Rough figures, taken from calculations and perturbed at random.

In this work, the change in electron Schottky barrier height for an amorphous Ti<sub>0.50</sub>Ge<sub>0.50</sub> contact on Ge (sample 1) with P in place of the Ge atom at site 6 in the film (adjacent to 7 Ti and 1 Ge) at the approximate r2SCAN (VASP, relaxed) level is about -0.10 eV.
If you need the impurity transfer energy from bulk GaN to bulk Al<sub>0.25</sub>Ga<sub>0.75</sub>N for the Al<sub>0.25</sub>Ga<sub>0.75</sub>N/GaN(0001) heterojunction with an interfacial C_N defect (2.85·10¹⁴ at./cm²), approximate hybrid DFT (HSE06) gives about 0.34 eV.
With exchange and correlation described by approximate hybrid DFT (HSE06), the dopant energy at the interface relative to that in bulk In<sub>0.25</sub>Ga<sub>0.75</sub>N for Zn_Ga or Zn_In at the In<sub>0.25</sub>Ga<sub>0.75</sub>N/GaN(0001) interface (2.85·10¹⁴ at./cm²) is about 0.16 eV.
For a LaNi<sub>2</sub>(111) contact on WSe<sub>2</sub>(0001) (remark: this method failed a lab check: a barrier's change between two metals on one substrate), approximate r2SCAN+rVV10 with HSE06 band edges gives the φ<sub>Bp</sub> as about 1.3 eV.
The predicted conduction band offset of the second layer with respect to the first layer for the interface of In<sub>0.1875</sub>Al<sub>0.5</sub>Ga<sub>0.3125</sub>N with GaN on GaN(0001), using approximate HSE06 + SOC, is 0.09 eV.
For the Al<sub>0.5</sub>Ga<sub>0.5</sub>As/GaAs(001) heterojunction with an interfacial C_As defect (1.56·10¹⁴ at./cm²), the substitutional impurity energy on the arsenic site in the bulk region of Al<sub>0.5</sub>Ga<sub>0.5</sub>As, referenced to the principal interface site at the approximate hybrid DFT (HSE06) level of theory is about 0.10 eV.
Note on Br migration by the interstitial mechanism in HfSiO4 (I41/amd, zircon-type, charge -1) (remark: In r2SCAN a form with the displaced host atom further from the guest, or the host further rearranged, lies up to 1.1 eV below the lowest compact form): migration energy barrier along the [0 0 1] direction with approximate DFT (r2SCAN) is about 0.07 eV.
Applied to a-Ti<sub>0.50</sub>Si<sub>0.50</sub>/Si (wide contact sample 1, dopant: B_Si, plane 5, site 8, NN: 4 Si), approximate r2SCAN (Ansatz, on VASP's structure) gives the change in electron Schottky barrier height as 0.5 eV.
Within approximate DFT (r2SCAN), the E<sub>seg</sub>,min for Sr dissolved in Mo at 800 K comes to -2.60 eV.
Question: For SnSe<sub>2</sub>/HfSe<sub>3</sub> bilayer (remark: this method failed a lab check: barrier for holes), what is the valence band offset of the bottom layer with respect to the top layer in approximate r2SCAN+rVV10 with HSE06 band edges? Answer: about 0.56 eV.
When nitrogen occupying Ge or Si lattice sites at the interface of Si<sub>0.75</sub>Ge<sub>0.25</sub> on (001)-oriented silicon (1.69·10¹⁴ at./cm²) (remark: another sort of site lies lower; the alloy is an ordered stand-in; a nearly equal site gives another shift) is treated with approximate DFT (r2SCAN), the energy difference ΔE (substitutional site in the 2nd Si atomic plane minus main interfacial site) is 0.05 eV.
For interstitial Mo (Mo<sub>i</sub>) diffusion in rutile germanium dioxide (#136, 2+ charge state, unpaired electrons: 2), the approximate DFT (r2SCAN) three-dimensional diffusion barrier (upper limit) is about 2.47 eV.
